Surrogate-model predictions for materials that may not exist (not calculations).

ML-r²SCAN run on Y5Mn2S12 (C2/m) finished: current spin polarization = 96 %
ML-r²SCAN+U run on Ba9Co6TeRh2O27 (P4/mmm) finished: current spin polarization = -4 %
ML-r²SCAN run on Ta2NiRh5 (Pbam) finished: current spin polarization = -11 %
ML-r²SCAN run on Zr6Mn3Ga2NiMo2 (P21/m) finished: current spin polarization = 10 %
ML-r²SCAN run on Ti3VSe6 (R-3) finished: current spin polarization = -34 %
ML-r²SCAN run on LaIr5Zn7 (Imm2) finished: current spin polarization = 11 %
ML-r²SCAN+rVV10 run on La4BiSbRu (I4mm) finished: current spin polarization = 4 %
ML-r²SCAN run on Zr2MnP (P21/m) finished: current spin polarization = 11 %
ML-r²SCAN run on Hf3MnCdCu2Ag (F-43m) finished: current spin polarization = 13 %
ML-r²SCAN run on HfTa4Ni (F-43m) finished: current spin polarization = -1 %
ML-r²SCAN run on YPd2Cu3 (P6/mmm) finished: current spin polarization = 1 %
ML-r²SCAN run on Cr4CoNi4As4 (I4/mcm) finished: current spin polarization = 16 %